Surrogate-model predictions

- tetragonal TaP (001) on cubic ZrRh3 (100): estimated r2SCAN+rVV10 work of separation 5.59 J/m²
- orthorhombic W2C (111) on cubic LaPb3 (100): estimated r2SCAN+rVV10 work of separation 2.55 J/m²
- cubic Li (100) on cubic MgAl2O4 (100): estimated r2SCAN+rVV10 (remark: this method failed a lab check: work of separation) work of separation 1.94 J/m²
- cubic V3Si (110) on rhombohedral PdCoO2 (0001): estimated r2SCAN+rVV10 work of separation 5.64 J/m²
- tetragonal TiAl3 (101) on TiO2 (100) [P42/mnm]: estimated r2SCAN+rVV10 (remark: this method failed a lab check: work of separation) work of separation 2.39 J/m²
- orthorhombic Pt2Ge3 (100) on monoclinic ZnSiO3 (110): estimated r2SCAN+rVV10 (remark: this method failed a lab check: work of separation) work of separation 1.22 J/m²
- Im-3m W(100) on Fm-3m Al(100): estimated r2SCAN+rVV10 work of separation 4.87 J/m²
- cubic LiZnN (110) on rhombohedral RbLaS2 (10-14): estimated r2SCAN+rVV10 work of separation 0.61 J/m²
- KMgF3 (110) (cubic perovskite type)/Pt (111) interface: estimated r2SCAN+rVV10 (remark: this method failed a lab check: a work of adhesion's change between two substrates) work of separation 0.52 J/m²
- cubic ZrMo2 (111) on hexagonal Co (0001): estimated r2SCAN+rVV10 work of separation 4.74 J/m²
- TiSi2 (111) [Fddd] on cubic ScPdSb (110): estimated r2SCAN+rVV10 (remark: this method failed a lab check: work of separation) work of separation 1.91 J/m²
- TiSi2 (021) [Cmcm] on tetragonal Si3Ge (112) [diamond structure (110)]: estimated r2SCAN+rVV10 (remark: this method failed a lab check: work of separation) work of separation 2.13 J/m²
- orthorhombic CaAg (001) on rhombohedral HgIn (10-14): estimated r2SCAN+rVV10 work of separation 1.78 J/m²
- tetragonal Sn (110) on orthorhombic FeB (110): estimated r2SCAN+rVV10 work of separation 1.82 J/m²
- V-terminated V2AlC (0001) (211 MAX type)/Ta (110) interface: estimated r2SCAN+rVV10 (remark: this method has passed no lab check, and failed one on pairs that react) work of separation 5.21 J/m²
- tetragonal Zr2Ni (110) on cubic BaO (100): estimated r2SCAN+rVV10 (remark: this method failed a lab check: work of separation) work of separation 1.82 J/m²